CuCd3InS5 (space group P1), neutral S vacancy, S-rich
functional: ML-HSE06+D3
E_f: 2.48 eV

GdIn3O6 (space group Pca21), neutral O vacancy, O-rich
functional: ML-DFT-r2SCAN
E_f: 4.06 eV

Ba3ScCoBiO7 (space group Pm-3, #200), neutral Sc vacancy (VSc), Sc-rich growth conditions
functional: ML-DFT-r2SCAN
E_f: 10.06 eV

BaPd3Si5 (space group R3m, #160), neutral Ba vacancy (VBa), Ba-rich growth conditions
functional: ML-DFT-r2SCAN
E_f: 3.42 eV

Bi3CuSi2O11 (space group Pnnn), neutral O vacancy, O-rich
functional: ML-DFT-r2SCAN
E_f: 0.26 eV

CsZn4(BO3)3 (space group P2/c, #13), neutral O vacancy (VO), O-rich growth conditions
functional: ML-DFT-r2SCAN
E_f: 5.00 eV

CuSCN (space group R3m, #160), neutral S vacancy (VS), S-rich growth conditions
functional: ML-DFT-r2SCAN
E_f: 1.55 eV

ZrCoGa5 (space group P4/mmm, #123), neutral Zr vacancy (VZr), Zr-rich growth conditions
functional: ML-DFT-r2SCAN
E_f: 1.86 eV

Na8TaNb7O24 (space group R3), neutral Nb vacancy, Nb-rich
functional: ML-DFT-r2SCAN
E_f: 13.92 eV

Cu4Ti3O8 (space group R32, #155), neutral O vacancy (VO), O-rich growth conditions
functional: ML-DFT-r2SCAN
E_f: 4.34 eV

LaScHfPt2 (space group I-4m2, #119), neutral Pt vacancy (VPt), Pt-rich growth conditions
functional: ML-DFT-r2SCAN
E_f: 3.78 eV

TiNb2Ge2 (space group P4/mbm), neutral Ge vacancy, Ge-rich
functional: ML-DFT-r2SCAN
E_f: 2.68 eV